Neural-network predictions for known or invented materials.

compound & theory & remark & formation energy [eV/atom] \\
\hline
germanium-arsenic-antimony-tellurium glass (32 at.% Ge, 27 at.% As, 9 at.% Sb and 32 at.% Te) & ML-r2SCAN+rVV10 & a learned potential made the glass & 0.09 \\
Hf-B-Si-La-O glass (cation ratio Hf:B:Si:La = 44:35:15:6) & ML-r2SCAN+rVV10 & a learned potential made the glass & -3.23 \\
amorphous Ca76H24 at 2.124 g/cm³ & ML-r2SCAN+rVV10 & a learned potential made the glass & -0.18 \\
B-Zr-Al-O glass (cation ratio B:Zr:Al = 61:25:14) & ML-r2SCAN+rVV10 & a learned potential made the glass & -2.92 \\
amorphous Fe46P30Co11B13 & ML-r2SCAN & a learned potential made the glass & -0.12 \\
Si-Te-Al-B-O glass (cation ratio Si:Te:Al:B = 65:20:9:6) & ML-r2SCAN+rVV10 & a learned potential made the glass & -2.57 \\
Zr-Mg-O glass (cation ratio Zr:Mg = 66:34) & ML-r2SCAN+rVV10 & a learned potential made the glass & -3.47 \\
amorphous La90Ir10 oxide & ML-r2SCAN+rVV10 & a learned potential made the glass & -3.43 \\
Sn-Si-Mg-O glass (cation ratio Sn:Si:Mg = 63:31:6) & ML-r2SCAN+rVV10 & a learned potential made the glass & -2.13 \\
Ga-Pb-O glass (cation ratio Ga:Pb = 63:37) & ML-r2SCAN+rVV10 & a learned potential made the glass & -1.77 \\
germanium-silicon-selenium glass (15 at.% Ge, 40 at.% Si and 45 at.% Se) & ML-r2SCAN+rVV10 & a learned potential made the glass & -0.16 \\
amorphous Co54Ti20Y17Ba9 oxide & ML-r2SCAN+rVV10 & a learned potential made the glass & -2.67 \\
Ge-Al-O glass (cation ratio Ge:Al = 67:33) & ML-r2SCAN+rVV10 & a learned potential made the glass & -2.15 \\
amorphous Si54Al26B20 oxynitride with 19% N & ML-r2SCAN+rVV10 & a learned potential made the glass & -2.51 \\
Ta-In-Si-Ga-O glass (cation ratio Ta:In:Si:Ga = 36:28:27:9) & ML-r2SCAN+rVV10 & a learned potential made the glass & -2.62 \\
amorphous C57Si16H24N3 at 2.250 g/cm³ & ML-r2SCAN+rVV10 & a learned potential made the glass & 0.24 \\